Estimated by a model fitted to DFT

When the (Ni_Hf–Ba_Hf) defect complex in baddeleyite-type hafnium oxide is calculated with ML-predicted HSE06 hybrid DFT (remark: shallow levels aren't counted), the donor level (+1/0) above Ev is 0.59 eV.